Estimated by a model fitted to DFT

| Crystal | Functional | Work of interfacial separation [J/m2] |
|---|---|---|
| P4/nmm HfSiS(001) on Pm-3m SrMg(100) | ML-r2SCAN+rVV10 | 1.1 |